Within an ML model of the study of adsorption in HSE06 (starting from r²SCAN+rVV10's structures), the (010) surface plane of orthorhombic CuZrHfGe4 in Cmcm, No. 63 is found to have an adsorption energy of H by HSE06 of -0.09 eV.
Ac4Se5O in C2/m was studied in ML-r²SCAN+rVV10, where its shear modulus equals 23.4 GPa.
Within ML-r²SCAN+rVV10, a neutral missing Ti atom (v_Ti) in hexagonal TiY3Sb5 in P63/mcm, No. 193 (Ti-rich limit) is found to have a formation energy of 2.38 eV.
Within ML-r²SCAN, a dilute La impurity in hexagonal calcium in P63/mmc, No. 194 is found to have a heat of solution from its element of 0.50 eV.
The (011) surface plane of orthorhombic CuCr3BF14 in Pnma, No. 62 was studied in ML-r²SCAN+U+rVV10, where its ionization energy equals 8.25 eV.
Cs6K9As5S20 in P-4m2 was studied in ML-r²SCAN, where its formation energy equals -1.04 eV/atom.
trigonal La2CaP2 in P3m1, No. 156 was studied in ML-r²SCAN+rVV10, where its plasma frequency equals 1.38 eV.
monoclinic Na2P2O7 in P2, No. 3 was studied in ML-r²SCAN, where its hole mass equals 18.0 m_e.